| crystal | space group | functional | longitudinal acoustic velocity [km s⁻¹] |
|---|---|---|---|
| Y4Pd3Al | #25 | ML-r2SCAN | 4.26 |
| AcNi7As2 | #139 | ML-r2SCAN | 4.56 |
| Ti3Ni4As4 | #121 | ML-r2SCAN | 6.05 |
| La3PdGa3Al2 | #189 | ML-r2SCAN | 4.21 |
| In2Ni3PtRh6 | #65 | ML-r2SCAN | 5.16 |
| Mo6Co7 | #166 | ML-r2SCAN | 5.98 |
| Zr2CuAu | Pmma | ML-r2SCAN | 4.56 |
| Th(P2S6)2 | #114 | ML-r2SCAN | 3.21 |
| ZrPd6Rh5 | #65 | ML-r2SCAN | 5.28 |
| C11H10ClN3O | #2 | ML-r²SCAN+rVV10 | 3.68 |
| Sr13LiSn6N4 | #11 | ML-r²SCAN+rVV10 | 4.04 |
| In6S7 | #11 | ML-r²SCAN+rVV10 | 3.85 |
| Sc4GaPS2 | P2/m | ML-r2SCAN | 6.62 |
| DyNiIn | #189 | ML-r2SCAN | 3.82 |
| Ca8CdN6 | #193 | ML-r2SCAN | 6.05 |
| Ag2Ca7N8I6 | #12 | ML-r²SCAN+rVV10 | 3.87 |